Surrogate-model predictions

Task: estimate the ML-predicted r2SCAN+rVV10 result for a film of Os(0001) on γ-LiAlO2-type LiAlO<sub>2</sub>(100) (remark: this method failed a lab check: a work of adhesion's change between two substrates).
Answer: ideal work of separation 0.7 J m⁻²

Task: estimate the ML-predicted r2SCAN+rVV10 result for a LiCoO2 (10-14)/Sc2Se3 (001) stack.
Answer: ideal work of separation 0.8 J m⁻²

Task: estimate the ML-predicted r2SCAN+rVV10 result for P63/mmc ZrNi3(0001) on P21/c Pt5Se4(001).
Answer: ideal work of separation 2.6 J m⁻²

Task: estimate the ML-predicted r2SCAN+rVV10 result for a film of AgMg(110) on δ-MoN-type MoN(10−10) (remark: this method has passed no lab check, and failed one on pairs that react).
Answer: ideal work of separation 2 J m⁻²

Task: estimate the ML-predicted r2SCAN+rVV10 result for P63/mmc MoS2(0001) on P6322 SrTa4O11(10-12).
Answer: ideal work of separation 0.4 J m⁻²

Task: estimate the ML-predicted r2SCAN+rVV10 result for the HoTl(111)/TiO<sub>2</sub>(101) [P4<sub>2</sub>/mnm] interface (remark: this method failed a lab check: work of separation).
Answer: ideal work of separation 2.8 J m⁻²

Task: estimate the ML-predicted r2SCAN+rVV10 result for a film of Pt(111) on rock salt-type NaCl(001) (remark: this method failed a lab check: a work of adhesion's change between two substrates).
Answer: ideal work of separation 0.5 J m⁻²

Task: estimate the ML-predicted r2SCAN+rVV10 result for the TaO<sub>2</sub>(100)/TiSi<sub>2</sub>(010) [Fddd] interface.
Answer: ideal work of separation 1.7 J m⁻²

Q: What does ML-predicted r2SCAN+rVV10 give for the Os(0001)/Mn<sub>2</sub>Au(001) interface?
A: The ideal work of separation is 4.4 J m⁻².

Task: estimate the ML-predicted r2SCAN+rVV10 result for I4/mmm In(110) on R-3m BaSiF6(11-20) (remark: this method failed a lab check: work of separation).
Answer: ideal work of separation 0.2 J m⁻²

Task: estimate the ML-predicted r2SCAN+rVV10 result for I-42d AgInTe2(110) on F-43m ScNiBi(110).
Answer: ideal work of separation 1.6 J m⁻²

Q: What does ML-predicted r2SCAN+rVV10 give for a film of Os(0001) on cubic perovskite-type KTaO<sub>3</sub>(110) (remark: this method failed a lab check: a work of adhesion's change between two substrates)?
A: The ideal work of separation is 1 J m⁻².

Task: estimate the ML-predicted r2SCAN+rVV10 result for the ZrTe(11-20)/Ir(111) interface.
Answer: ideal work of separation 3.1 J m⁻²

Task: estimate the ML-predicted r2SCAN+rVV10 result for the SnTe(111)/CuBr(111)A interface.
Answer: ideal work of separation 0.4 J m⁻²

Q: What does ML-predicted r2SCAN+rVV10 give for the hexagonal MoTe<sub>2</sub>(0001)/NaYS<sub>2</sub>(0001) interface?
A: The ideal work of separation is 0.3 J m⁻².

Task: estimate the ML-predicted r2SCAN+rVV10 result for the V<sub>5</sub>Si<sub>3</sub>(100)/Zr<sub>2</sub>Ni(211) interface.
Answer: ideal work of separation 4.2 J m⁻²